Estimates, from a fitted model

# ML-estimated Debye temperature [K]; ML-estimated bulk modulus [GPa]; ML-estimated fusion temperature [kelvins]; ML-estimated ΔH_f [eV/atom]; ML-estimated thermal conductivity k [W/mK]
YVAsO 345, 110, 2000, -2.14, 4.8
TlCd2 103, 41, 470, 0.01, 40
Ba2As4(TeO6)3 288, 44, 1100, -1.73, 1.6
YbZn1.9Cd0.1Sb2 202, 51, 1200, -0.53, 1.8
Al2Pd 356, 120, 1500, -0.65, 100
Sc2InFe2 347, 90, 1400, -0.34, 12
Cu6Zn3Ni 355, 130, 1100, -0.10, 100
Sc3B3Ir2 444, 190, 2100, -0.93, 11
Nb0.8Hf0.2 (No. 229) 229, 150, 2400, -0.07, 24
Ti4Ge6Rh7 402, 190, 1800, -0.80, 4.6
AsCl5 149, 7.6, 250, -0.59, 1.3
NaCaSb 267, 33, 1300, -0.91, 2.2
Cs2V2H2S7 172, 14, 730, -0.89, 0.9
Tb6GaCo2 (No. 71) 200, 54, 1100, -0.32, 1.1
NaFeSb 239, 43, 1100, -0.25, 4.2
KC3O4P3 (No. 12) 264, 17, 650, -1.11, 3.5
Au5Mg 181, 140, 1200, -0.22, 90
OSnP3 287, 28, 930, -0.57, 4.0
Na8GeAs4 264, 28, 1100, -0.54, 1.3
TbNdTe 195, 56, 1900, -1.20, 6.8
Sr3Li8AgP5 424, 45, 1300, -0.89, 2.5
SrSnBi 157, 36, 1100, -0.68, 10
La2Nb5Al (I4/mcm) 226, 100, 1500, -0.10, 4.5
BaMn2Al3Ga9As14 293, 64, 1300, -0.50, 2.5
BaNi2Ge2 249, 57, 1400, -0.54, 13
La6CoB3N7 360, 120, 1900, -1.43, 4.8
Nd2MoC2 (P42/mnm) 338, 130, 2000, -0.39, 6.8
MnSiAu 263, 100, 1200, -0.19, 12
BiTe2Pd2 160, 59, 1000, -0.37, 14
GeAg 234, 80, 690, 0.09, 29
CdTlBiSe3 155, 35, 930, -0.45, 0.39
SrAg8Si4 262, 90, 1100, -0.08, 25